## Tl4InGaCu6Ge2S8 [R3], neutral Cu vacancy, Cu-rich
ML-r²SCAN results
defect formation enthalpy ΔHf: 0.20 eV

## BaVO2 [C2/m]
ML-r2SCAN+U results
remark: without LO-TO splitting
highest-frequency Γ mode without LO–TO splitting: 564 cm^-1